C13H11N3Se2 (space group P-1) was studied in ML-r²SCAN+rVV10, where its distance to the next valence band equals 0.051 eV. Within ML-r2SCAN, Ga1 Hf1 O6 Sb1 (space group P4_2nm) is found to have a distance to the next valence band of 0.339 eV. Within ML-r²SCAN+rVV10, MgInGaS4 (space group P4122) is found to have a distance to the next valence band of 0.003 eV. Within ML-r2SCAN, H2 Lu1 Np1 Se6 (space group P-1) is found to have a distance to the next valence band of 0.163 eV. Within ML-r2SCAN, Ce2 H1 N5 Y2 (space group R-3) is found to have a distance to the next valence band of 0.039 eV. Within ML-r²SCAN+rVV10, Al1 Ca2 Sc1 Se5 (space group Cmc2_1) is found to have a distance to the next valence band of 0.005 eV. Within ML-r²SCAN+rVV10, Cl5 Ge1 Li3 (space group P2_12_12_1) is found to have a distance to the next valence band of 0.000 eV. Sc3GaO6 (space group Cmc21) was studied in ML-r2SCAN, where its distance to the next valence band equals 0.099 eV. Al4 Ga2 Mg6 Se15 (space group C2) was studied in ML-r²SCAN+rVV10, where its distance to the next valence band equals 0.017 eV. Within ML-r2SCAN, O3 P1 Tl2 (space group Pbca) is found to have a distance to the next valence band of 0.000 eV. Within ML-r2SCAN, Ge1 N2 Sr1 (space group C2/c) is found to have a distance to the next valence band of 0.002 eV. Pb2 Rb2 S6 U1 (space group C2/m) was studied in ML-r²SCAN+rVV10, where its distance to the next valence band equals 0.330 eV. Within ML-r2SCAN, Ba2 Ce1 N4 Th1 (space group P2/m) is found to have a distance to the next valence band of 0.163 eV. FeV16Si7O56 (space group P-1) was studied in ML-r2SCAN, where its distance to the next valence band equals 0.058 eV. Bi1 K4 Na2 Sb1 (space group P-6m2) was studied in ML-r²SCAN+rVV10, where its distance to the next valence band equals 0.002 eV. Cd2 O1 Te1 (space group Cmc2_1) was studied in ML-r2SCAN, where its distance to the next valence band equals 0.061 eV. Hg1 S3 (space group Pc) was studied in ML-r²SCAN+rVV10, where its distance to the next valence band equals 0.282 eV. Within ML-r2SCAN, Bi1 F1 O4 S1 (space group C2/m) is found to have a distance to the next valence band of 0.145 eV. ordered MgS0.25Se0.75 (space group R3m) was studied in ML-r²SCAN+rVV10, where its distance to the next valence band equals 0.001 eV. ordered BaTe0.2S0.8 (space group I4/m) was studied in ML-r²SCAN+rVV10, where its distance to the next valence band equals 0.002 eV. Cs2 Hf1 O3 (space group P2_1/c) was studied in ML-r2SCAN, where its distance to the next valence band equals 0.000 eV. C20H22N8Pd (space group P-1) was studied in ML-r²SCAN+rVV10, where its distance to the next valence band equals 0.176 eV. Within ML-r²SCAN+rVV10, C6H8AgBF4P4 (space group P-1) is found to have a distance to the next valence band of 0.182 eV. Within ML-r2SCAN, H1 N3 Ta2 (space group C2/m) is found to have a distance to the next valence band of 0.297 eV. Within ML-r²SCAN+rVV10, ordered KCl0.25Br0.75 (space group Cmmm) is found to have a distance to the next valence band of 0.000 eV. Ba1 Cd1 Mg1 P2 (space group P3m1) was studied in ML-r²SCAN+rVV10, where its distance to the next valence band equals 0.000 eV. Within ML-r2SCAN, olivine-type Mg2GeS4 is found to have a distance to the next valence band of 0.002 eV. SrBi2S4 (space group P21/c) was studied in ML-r²SCAN+rVV10, where its distance to the next valence band equals 0.006 eV. Within ML-r²SCAN+rVV10, P2 S7 Sb1 Tl1 (space group C2) is found to have a distance to the next valence band of 0.388 eV. Cl1 F8 Nb1 (space group Pcca) was studied in ML-r²SCAN+rVV10, where its distance to the next valence band equals 0.002 eV. Ag1 Br6 Li1 Sn2 (space group P-1) was studied in ML-r²SCAN+rVV10, where its distance to the next valence band equals 0.058 eV.